ML estimates for materials that may not exist (not first-principles results).

According to ML-HSE06 hybrid DFT, triclinic Ra$_{2}$SnGeTe$_{4}$ (P1) has an estimated least direct gap of 1.65 eV.
According to ML-r2SCAN+U, MgNiMo2O8 (P21/m) has an estimated least direct gap of 3.42 eV.
According to ML-HSE06 hybrid DFT, Mg6SiO8 (C2/m) has an estimated least direct gap of 6.78 eV.
According to ML-GW (G₀W₀@HSE06), Cu2HgGeTeS3 (Cm) has an estimated least direct gap of 0.82 eV.
According to ML-r2SCAN+U+rVV10, monoclinic vanadium copper nickel fluoride (V$_{4}$CuNiF$_{24}$) (P2$_{1}$) has an estimated least direct gap of 1.75 eV.
According to ML-HSE06 hybrid DFT, orthorhombic lanthanum rhodium selenide (LaRhSe$_{3}$) (Pnma) has an estimated least direct gap of 0.82 eV.
According to ML-r2SCAN meta-GGA, monoclinic Ba$_{5}$Ge$_{2}$N$_{6}$ (C2/m) has an estimated least direct gap of 1.72 eV.
At the ML-r2SCAN+rVV10 level, orthorhombic Ag$_{2}$GeS$_{3}$ (P2$_{1}$2$_{1}$2$_{1}$) shows an estimated least direct gap of 1.09 eV.
At the ML-HSE06 hybrid DFT level, monoclinic Cs$_{6}$V$_{2}$GeTe$_{2}$Se$_{8}$ (P2$_{1}$/c) shows an estimated least direct gap of 1.84 eV.
At the ML-GW (G₀W₀@r2SCAN) level, Ba3MnTa2O9 (P-3m1) shows an estimated least direct gap of 3.62 eV.
At the ML-HSE06 hybrid DFT level, HgBeS2 (Cm) shows an estimated least direct gap of 2.20 eV.
According to ML-HSE06 hybrid DFT, tetragonal Ca$_{5}$P$_{2}$O$_{2}$ (P4/mmm) has an estimated least direct gap of 1.89 eV.
At the ML-r2SCAN meta-GGA level, Li5CrSe4 (Immm) shows an estimated least direct gap of 1.28 eV.
At the ML-HSE06 hybrid DFT level, orthorhombic CoBrCl$_{2}$ (Imma) shows an estimated least direct gap of 2.15 eV.
At the ML-HSE06 hybrid DFT level, trigonal Mg$_{2}$V$_{2}$Sn$_{2}$O$_{4}$F$_{13}$ (P31c) shows an estimated least direct gap of 3.23 eV.
According to ML-r2SCAN+U, triclinic thallium manganese oxide (Tl$_{3}$MnO$_{3}$) (P-1) has an estimated least direct gap of 1.27 eV.
At the ML-r2SCAN+U level, orthorhombic barium tungsten oxide (Ba$_{2}$WO$_{5}$) (Cmce) shows an estimated least direct gap of 3.34 eV.
At the ML-HSE06 hybrid DFT level, tetragonal cesium rubidium thallium bromide (CsRbTl$_{2}$Br$_{8}$) (I-4) shows an estimated least direct gap of 2.99 eV.
According to ML-r2SCAN meta-GGA, monoclinic barium thorium titanium oxide (BaThTi$_{2}$O$_{7}$) (Pm) has an estimated least direct gap of 3.09 eV.
According to ML-r2SCAN meta-GGA, AgSc(SO3)2 (P63/m) has an estimated least direct gap of 3.88 eV.
According to ML-r2SCAN+rVV10, orthorhombic PdGeSe$_{3}$ (Cmc2$_{1}$) has an estimated least direct gap of 0.81 eV.
According to ML-HSE06 hybrid DFT, triclinic C$_{7}$H$_{14}$ClN$_{10}$O$_{6}$Pr (P-1) (remark: 4f levels left out) has an estimated least direct gap of 5.51 eV.
At the ML-r2SCAN meta-GGA level, monoclinic Hf$_{2}$ZrF$_{4}$Ir$_{2}$Al$_{2}$Si (C2/m) shows an estimated least direct gap of 0.94 eV.
At the ML-r2SCAN meta-GGA level, orthorhombic AcBO$_{3}$ (Pnma) shows an estimated least direct gap of 5.41 eV.
According to ML-r2SCAN+U, monoclinic CsRbMn$_{2}$B$_{2}$F$_{12}$ (P2$_{1}$/c) has an estimated least direct gap of 4.75 eV.
According to ML-HSE06 hybrid DFT, tetragonal calcium beryllium fluoride (CaBe$_{2}$F$_{6}$) (I4/mmm) has an estimated least direct gap of 9.52 eV.
According to ML-HSE06 hybrid DFT, Rb2WO(O2)F4 (Cc) has an estimated least direct gap of 4.92 eV.
At the ML-r2SCAN+rVV10 level, MoH5C9O3F3 (P1) shows an estimated least direct gap of 3.08 eV.
At the ML-HSE06 hybrid DFT level, cubic ordered Mg$_{0.25}$Zn$_{0.75}$Te (P-43m) shows an estimated least direct gap of 2.35 eV.
According to ML-r2SCAN+U, monoclinic manganese iron gold fluoride (MnFe$_{2}$AuF$_{9}$) (C2) has an estimated least direct gap of 1.09 eV.
According to ML-r2SCAN+rVV10, tetragonal mercury cadmium beryllium oxide (HgCdBe$_{2}$O$_{4}$) (I-4) has an estimated least direct gap of 1.19 eV.
According to ML-r2SCAN meta-GGA, monoclinic strontium aluminum rhodium oxide (Sr$_{3}$AlRhO$_{6}$) (C2/m) has an estimated least direct gap of 2.68 eV.